These calculated values have been blurred a little, so none is exact.

The entry for In0.25Ga0.75As on (001) GaAs with O substitution for As at the interface (1.56×10¹⁴ cm⁻²) records the approximate hybrid DFT (HSE06) energy to transfer the dopant from the GaAs interior to the interface as -0.36 eV.
What does approximate hybrid DFT (HSE06) give for the segregation energy relative to bulk germanium of Si0.5Ge0.5 on Ge(001) with a substitutional B impurity (Ge or Si site) at the interface (1.55×10¹⁴ cm⁻²) (remark: the alloy is an ordered stand-in)? -0.01 eV.
Modelling the Si0.75Ge0.25/Si(001) heterojunction with Sb on an interfacial Ge or Si site (1.69×10¹⁴ cm⁻²) (remark: the alloy is an ordered stand-in) with approximate DFT (r2SCAN), one finds that the energy to transfer the dopant from the Si0.75Ge0.25 interior to the interface is about 0.04 eV.
The approximate hybrid DFT (HSE06) functional places the energy to transfer the dopant from the In0.25Ga0.75N interior to the interface for interstitial Cu at the In0.25Ga0.75N/GaN(0001) interface (2.85×10¹⁴ cm⁻²) at about 0.0 eV.
Property: energy to transfer the dopant from the Si0.5Ge0.5 interior to the interface; system: the Si0.5Ge0.5/Si(110) heterojunction with Al on an interfacial Ge or Si site (0.6×10¹⁴ cm⁻²) (remark: the alloy is an ordered stand-in); approximate DFT (r2SCAN) value: 0.1 eV.
In approximate DFT (r2SCAN), the energy to transfer the dopant from the In0.25Ga0.75N interior to the interface associated with interstitial F at the In0.25Ga0.75N/GaN(0001) interface (2.85×10¹⁴ cm⁻²) is about 0.01 eV.
For the segregation energy relative to bulk germanium for P in place of Ge or Si at the interface of Si0.5Ge0.5 on Ge(001) (1.55×10¹⁴ per cm²) (remark: the alloy is an ordered stand-in), the approximate hybrid DFT (HSE06) value is -0.28 eV.
Question: For the Si0.5Ge0.5/Si(111) heterojunction with Pb on an interfacial Ge or Si site (1.95×10¹⁴ cm⁻²) (remark: the alloy is an ordered stand-in), what is the energy to transfer the dopant from the Si0.5Ge0.5 interior to the interface in approximate DFT (r2SCAN)? Answer: -0.12 eV.
For the Si0.5Ge0.5/Si(111) heterojunction with P on an interfacial Ge or Si site (1.95×10¹⁴ cm⁻²) (remark: the alloy is an ordered stand-in), the energy to transfer the dopant from the Si0.5Ge0.5 interior to the interface expected from approximate DFT (r2SCAN) is about -0.1 eV.
The segregation energy relative to bulk silicon for interstitial Cl at the Si0.75Ge0.25/Si(110) interface (0.6×10¹⁴ cm⁻²) (remark: the alloy is an ordered stand-in), according to approximate DFT (r2SCAN), is -0.10 eV.
Applied to Ga in place of Ge or Si at the interface of Si on Si0.75Ge0.25(001) (1.66×10¹⁴ per cm²) (remark: the alloy is an ordered stand-in), approximate hybrid DFT (HSE06) gives the segregation energy relative to bulk silicon as about -0.2 eV.
Approximate DFT (r2SCAN) predicts the energy to transfer the dopant from the In0.5Al0.5As interior to the interface for bismuth substituted for arsenic or phosphorus at the interface between In0.5Al0.5As and the InP(001) substrate (0.72×10¹⁴ cm⁻²) to be -0.14 eV.
For a system consisting of S in place of Ge or Si at the interface of Si0.5Ge0.5 on Si(111) (0.65×10¹⁴ per cm²) (remark: the alloy is an ordered stand-in), the approximate DFT (r2SCAN) segregation energy relative to bulk silicon is 0.0 eV.
For a system consisting of the Si0.75Ge0.25/Si(110) heterojunction with Pb on an interfacial Ge or Si site (0.6×10¹⁴ cm⁻²) (remark: the alloy is an ordered stand-in), the approximate DFT (r2SCAN) segregation energy relative to bulk silicon is -0.02 eV.
We report the approximate DFT (r2SCAN) energy to transfer the dopant from the Si0.5Ge0.5 interior to the interface for interstitial H at the Si0.5Ge0.5/Ge(001) interface (1.55×10¹⁴ cm⁻²) (remark: the alloy is an ordered stand-in) as about 0.08 eV.
The entry for interstitial F at the Al0.5Ga0.5As/GaAs(001) interface (1.56×10¹⁴ cm⁻²) records the approximate hybrid DFT (HSE06) energy to transfer the dopant from the Al0.5Ga0.5As interior to the interface as about -0.1 eV.
Approximate hybrid DFT (HSE06) energy to transfer the dopant from the In0.5Al0.5As interior to the interface for Fe in place of Al or In at the interface of In0.5Al0.5As on InP(001) (1.43×10¹⁴ per cm²): about -0.11 eV.
